Surrogate-model predictions

zinc-blende SiGe, pair made of Mn on the Ge site and a Si vacancy (MnGe–VSi), ordered alloy by estimated DFT-HSE06 => binding energy of the complex ((Mn_Ge–V_Si)⁰ formed from Mn_Ge⁰ + V_Si⁰, positive means attraction) 1.5 eV
c-silicon, pair made of Fe at an interstitial site and a Si self-interstitial (Feᵢ–Siᵢ) by ML-predicted DFT-HSE06 => binding energy of the complex ((Feᵢ–Siᵢ)²⁺ formed from Feᵢ⁺ + Siᵢ⁺, positive means attraction) 0.79 eV
bixbyite indium oxide (Ia-3), pair made of As on the O site and Nb on the In site (AsO–NbIn) by ML-estimated DFT-HSE06 => binding energy of the complex ((As_O–Nb_In)⁺ formed from As_O⁻ + Nb_In²⁺, positive means attraction) 1.33 eV
beta-gallium oxide, pair made of Ta on the Ga site and Ti on the Ga site (TaGa–TiGa) by ML-DFT-HSE06 => binding energy of the complex ((Ta_Ga–Ti_Ga)³⁺ formed from Ta_Ga²⁺ + Ti_Ga⁺, positive means attraction) -0.61 eV
BN (F-43m), O on N's site next to Se on N's site by estimated DFT-HSE06 => binding energy of the complex ((O_N–Se_N)⁰ formed from O_N⁻ + Se_N⁺, positive means attraction) 1.72 eV
alpha-tin monoxide, pair made of P on the Sn site and Cu at an interstitial site (P_Sn–Cuᵢ) by ML-predicted DFT-HSE06 => binding energy of the complex (Fermi energy at mid-gap, positive means attraction) 0.49 eV
sapphire (alumina), pair made of Ca on the Al site and Hf on the Al site (CaAl–HfAl) by estimated DFT-HSE06 => binding energy of the complex ((Ca_Al–Hf_Al)²⁺ formed from Ca_Al⁺ + Hf_Al⁺, positive means attraction) 0.07 eV
HZO (Pc), pair made of Li on the Hf site and an O vacancy (LiHf–VO), ordered alloy by ML-DFT-HSE06 => binding energy of the complex ((Li_Hf–V_O)²⁺ formed from Li_Hf⁰ + V_O²⁺, positive means attraction) 1.28 eV
sinoite (disilicon dinitride oxide), pair made of Fe on the Si site and Mg on the Si site (FeSi–MgSi) by ML-estimated DFT-HSE06 => binding energy of the complex (Fermi energy at the valence band edge, positive means attraction) 0.79 eV
tungstenite (tungsten disulfide) (P6₃/mmc), pair made of Re on the W site and Ta on the W site (ReW–TaW) by ML-estimated DFT-HSE06 => binding energy of the complex (Fermi energy at the valence band edge, positive means attraction) 0.43 eV
wurtzite GaN (P63mc), La on Ga's site next to Ta on Ga's site by estimated DFT-HSE06 => binding energy of the complex (Fermi energy at mid-gap, positive means attraction) 0.27 eV
m-hafnium oxide, pair made of Y on the Hf site and a Hf vacancy (YHf–VHf) by estimated DFT-HSE06 => binding energy of the complex (Fermi energy at the conduction band edge, positive means attraction) -0.62 eV
monoclinic ZrO2 (P21/c), Ba on Zr's site next to W on Zr's site by ML-predicted DFT-HSE06 => binding energy of the complex ((Ba_Zr–W_Zr)²⁻ formed from Ba_Zr²⁻ + W_Zr⁰, positive means attraction) 0.2 eV
cubic boron arsenide (F-43m), pair made of Hf on the B site and P on the B site (HfB–PB) by estimated DFT-HSE06 => binding energy of the complex ((Hf_B–P_B)²⁺ formed from Hf_B⁺ + P_B⁺, positive means attraction) -0.3 eV
rhombohedral lanthanum aluminate, pair made of Na on the Al site and Cr at an interstitial site (Na_Al–Crᵢ) by surrogate DFT-HSE06 => binding energy of the complex (neutral defects, positive means attraction) 6.18 eV
α-quartz silica (P3₂21), pair made of F on the O site and Cu at an interstitial site (F_O–Cuᵢ) by ML-predicted DFT-HSE06 => binding energy of the complex ((F_O–Cuᵢ)⁰ formed from F_O⁻ + Cuᵢ⁺, positive means attraction) 2.59 eV
IGZO (P2/m), pair made of Mg on the Zn site and Zr on the In site (MgZn–ZrIn), ordered alloy by ML-DFT-HSE06 => binding energy of the complex (neutral defects, positive means attraction) 0.06 eV
hexagonal La2O3 (P-3m1), Hf on La's site next to Mn on La's site by ML-predicted DFT-HSE06 => binding energy of the complex ((Hf_La–Mn_La)⁺ formed from Hf_La⁺ + Mn_La⁰, positive means attraction) 0.33 eV
ZB gallium arsenide, pair made of Ni on the Ga site and Zn on the Ga site (NiGa–ZnGa) by ML-predicted DFT-HSE06 => binding energy of the complex (Fermi energy at the valence band edge, positive means attraction) 0.14 eV
β-silicon carbide, pair made of F on the C site and Fe at an interstitial site (F_C–Feᵢ) by surrogate DFT-HSE06 => binding energy of the complex ((F_C–Feᵢ)⁺ formed from F_C⁺ + Feᵢ⁰, positive means attraction) 1.4 eV
carbon (Fd-3m), pair made of B at a substitutional site and O at an interstitial site (B_C–Oᵢ) by ML-estimated DFT-HSE06 => binding energy of the complex ((B_C–Oᵢ)³⁻ formed from B_C⁻ + Oᵢ²⁻, positive means attraction) -1.49 eV
rutile tin dioxide (P4₂/mnm), pair made of Nb on the Sn site and Ni at an interstitial site (Nb_Sn–Niᵢ) by surrogate DFT-HSE06 => binding energy of the complex ((Nb_Sn–Niᵢ)⁺ formed from Nb_Sn⁺ + Niᵢ⁰, positive means attraction) 0.23 eV
Cu2O (Pn-3m), F on O's site next to Mg on Cu's site by ML-DFT-HSE06 => binding energy of the complex ((F_O–Mg_Cu)⁰ formed from F_O⁻ + Mg_Cu⁺, positive means attraction) 1.2 eV
2H-aluminum nitride, pair made of Li on the Al site and a N self-interstitial (Li_Al–Nᵢ) by estimated DFT-HSE06 => binding energy of the complex ((Li_Al–Nᵢ)⁰ formed from Li_Al⁻ + Nᵢ⁺, positive means attraction) 2.55 eV
alpha-quartz germanium dioxide, pair made of Sr on the Ge site and Mn at an interstitial site (Sr_Ge–Mnᵢ) by estimated DFT-HSE06 => binding energy of the complex ((Sr_Ge–Mnᵢ)⁰ formed from Sr_Ge²⁻ + Mnᵢ²⁺, positive means attraction) 3.55 eV
beta-silicon nitride, pair made of Zn on the Si site and a N vacancy (ZnSi–VN) by ML-DFT-HSE06 => binding energy of the complex (neutral defects, positive means attraction) 4.82 eV
cubic gallium phosphide, pair made of O on the P site and Ti on the Ga site (OP–TiGa) by ML-predicted DFT-HSE06 => binding energy of the complex (neutral defects, positive means attraction) 0.96 eV
zinc-blende InP (F-43m), B on In's site next to B on In's site by estimated DFT-HSE06 => binding energy of the complex (Fermi energy at the valence band edge, positive means attraction) -0.24 eV
2H-molybdenum disulfide (P6₃/mmc), pair made of C on the Mo site and N on the S site (CMo–NS) by ML-DFT-HSE06 => binding energy of the complex (Fermi energy at the conduction band edge, positive means attraction) -0.71 eV
CuAu-I ordered InGaAs₂, pair made of Re on the Ga site and Ta on the In site (ReGa–TaIn), ordered alloy by estimated DFT-HSE06 => binding energy of the complex (Fermi energy at the valence band edge, positive means attraction) -0.46 eV
wurtzite zinc oxide (P6₃mc), pair made of Ba on the Zn site and Sn on the Zn site (BaZn–SnZn) by ML-DFT-HSE06 => binding energy of the complex ((Ba_Zn–Sn_Zn)²⁺ formed from Ba_Zn⁰ + Sn_Zn²⁺, positive means attraction) 0.08 eV